All values below are estimates from a machine-learned model of what the named method would give, not calculations or measurements. Some random noise has been added.

Evaluating the segregation energy (negative when the best interface site is more stable than a site inside the semiconductor) for the Mo interstitial placed at the a-Ca₀.₈Ge₀.₂O₁.₂-on-SiGe(100) interface (remark: an idealized interface; a learned potential made the glass) with estimated r2SCAN gives -0.33 eV.
With estimated r2SCAN, the bulk-to-interface segregation energy for a substitutional P atom in the interfacial region of Sb (arsenic type)/Ge(100) (remark: an idealized interface) is -0.7 eV.
The estimated r2SCAN functional places the energy of segregation (dopant at the optimal interface site minus dopant in the semiconductor) for the As-on-Ge substitution sitting between the VNi₃ film and the Ge(110) surface (remark: an idealized interface) at -1.28 eV.
Q: What is the estimated r2SCAN bulk-to-interface segregation energy for an extra Ta atom between lattice sites placed at the a-Ho₂Si₂O₇-on-Si(100) interface (remark: an idealized interface; a learned potential made the glass)? A: -0.3 eV.
Result for substitutional S at the interface between a-Dy₂O₃ and SiGe(100) (remark: an idealized interface; a learned potential made the glass), estimated r2SCAN level, dopant segregation energy (best interface site relative to the semiconductor interior, negative if the interface is preferred): -1.6 eV.
Going by estimated r2SCAN, the segregation energy (energy change on moving the dopant from inside the semiconductor to its most stable interface site) for an interstitial Ta atom in the interfacial region of TaSi₂/Ge(110) (remark: an idealized interface) should be -3.6 eV.
The estimated r2SCAN functional places the bulk-to-interface transfer energy (dopant energy at the best interface site minus that in the semiconductor) for an extra O atom between lattice sites at the interface of SiGe(100) with an overlayer of a-Hf₀.₇Al₀.₃O₁.₅₉N₀.₁₈ (remark: an idealized interface; a learned potential made the glass) at -0.6 eV.
Note on an interstitial Ti atom at the interface of Cd (hcp) on Si(111) (remark: an idealized interface): energy of segregation (dopant at the optimal interface site minus dopant in the semiconductor) with estimated r2SCAN is about -1.3 eV.
For one C atom in an interstitial position in the interfacial region of Ca₅Ge₃ (relaxed from COD 1525750)/Si(100) (remark: an idealized interface), the estimated r2SCAN dopant segregation energy is -2.79 eV.
Checked the estimated r2SCAN segregation energy (energy change on moving the dopant from inside the semiconductor to its most stable interface site) for In substituting for Si at an interface site in the a-Hf₂La₂O₇/Si(100) stack (remark: an idealized interface; a learned potential made the glass) and got -0.1 eV.
